Estimated by a model fitted to DFT

ML-estimated r2SCAN+rVV10 run on YZn(110) (Pm-3m)/Pd3Te2(010) (Cmcm) stack finished: work of separation = 2.8 J/m^2
ML-estimated r2SCAN+rVV10 run on BeF2(10-10) (P3121)/AlN(10-10) (P63mc) stack finished: work of separation = 2.3 J/m^2
ML-estimated r2SCAN+rVV10 run on P4/nmm HfSiS(001) on Pm-3m Ni3Si(100) finished: work of separation = 2.5 J/m^2
ML-estimated r2SCAN+rVV10 run on Pt(110) (Fm-3m)/Ti2O(01-11) (P-3m1) stack finished: work of separation = 4.8 J/m^2
ML-estimated r2SCAN+rVV10 run on I4/mcm AgAuF4(110) on Fd-3m La2Hf2O7(110) finished: work of separation = 0.9 J/m^2
ML-estimated r2SCAN+rVV10 run on R-3m NaHoS2(0001) on I4/mmm Th2N2Te(101) finished: work of separation = 1.3 J/m^2
ML-estimated r2SCAN+rVV10 run on RuAl(111) (Pm-3m)/Pb(100) (Fm-3m) stack finished: work of separation = 2.8 J/m^2
ML-estimated r2SCAN+rVV10 run on ScNi2(110) (Fd-3m)/Nb(100) (Im-3m) stack finished: work of separation = 4.6 J/m^2
ML-estimated r2SCAN+rVV10 run on Cmcm ZrSi2(001) on Pmmn Ag3Sn(001) finished: work of separation = 1.7 J/m^2
ML-estimated r2SCAN+rVV10 run on SrSn(111) (Cmcm)/NaI(100) (Fm-3m) stack (remark: this method failed a lab check: work of separation) finished: work of separation = 0.3 J/m^2
ML-estimated r2SCAN+rVV10 run on P63/mmc Ti2GaC(0001) on Pm-3m SrTiO3(100) (remark: this method failed a lab check: work of separation) finished: work of separation = 3.3 J/m^2
ML-estimated r2SCAN+rVV10 run on In(101) (I4/mmm)/KMgH3(100) (Pm-3m) stack (remark: this method failed a lab check: work of separation) finished: work of separation = 0.4 J/m^2
ML-estimated r2SCAN+rVV10 run on I4/mmm TiAl3(001) on C2/m Sc2Si2O7(110) (remark: this method failed a lab check: work of separation) finished: work of separation = 1.3 J/m^2
ML-estimated r2SCAN+rVV10 run on Au(110) (Fm-3m)/BiVO4(010) (C2/c) stack (remark: this method failed a lab check: work of separation) finished: work of separation = 0.7 J/m^2
ML-estimated r2SCAN+rVV10 run on Ru(0001) (P63/mmc)/Y2BiO2(101) (I4/mmm) stack finished: work of separation = 1.9 J/m^2
ML-estimated r2SCAN+rVV10 run on CoGa(110) (Pm-3m)/TlInS2(0001) (P63/mmc) stack (remark: this method failed a lab check: work of separation) finished: work of separation = 0.7 J/m^2